# Approximate values from a learned model for known or invented materials (not calculations)

ML-r2SCAN+rVV10 gives Ti3TaRb6Br21 (No. 2) an effective hole mass for density of states calculations of 6.7 m0.
ML-r²SCAN predicts that Tl2TeO3 (No. 147) has a maximum ω_LO(Γ) of 711 cm^-1.
ML-r²SCAN predicts that Y3S2F4 (I4/mmm) has an interband part of Im ε(ω) at a photon energy of 2 eV of 0.326.
ML-r²SCAN predicts that Sc6CrO12 (R-3) has a specific isochoric heat capacity c_v at T = 298 K of 0.713 J/(g K).
ML-r²SCAN predicts that Al2AuMgY4 (No. 166) has a 44 component of the elastic stiffness tensor in Voigt notation of 34.1 GPa.
ML-r2SCAN+rVV10 gives Sr4H4Br2ClF (No. 99) a predicted minimum direct band gap with spin-orbit coupling of 4.42 eV.
ML-r²SCAN predicts that OsCoTa3 (No. 12) has an energy of formation including the spin-orbit interaction of -0.22 eV/atom.
ML-r²SCAN gives CuZn2Se (No. 62) a v_F,rms of 6.74 ×10⁵ m/s.
ML-r²SCAN gives Sr8SiBi2 (No. 12) an interband part of Im ε(ω) at a photon energy of 1.5 eV of 10.9.
ML-r2SCAN+U predicts that VNb2U3BaO16 (No. 12) has an electron DOS effective mass of 8.6 m0.
ML-r2SCAN+U gives LiCuFeO3 (Imm2) a magnetic energy difference ΔE = E_other − E_FM (lowest-energy other order) of -82 meV per magnetic atom.
ML-r²SCAN gives BaCdZn2O4 (I-42m) a 12 component of the elastic stiffness tensor in Voigt notation of 99 GPa.
ML-r²SCAN predicts that Pt2CdCu (P4/mmm) has a Debye temperature of 258 K.
ML-r2SCAN+rVV10 predicts that AlRhSc2 (No. 194) has a largest principal value of ω_p of 3.98 eV.
ML-r²SCAN gives CoNiZr2 (No. 163) an interband part of Im ε(ω) at a photon energy of 1.5 eV of 27.9.
ML-r²SCAN predicts that AuPd3Ni2Mn3 (No. 160) has an absolute value of the spin polarization at E_F of 10.8 %.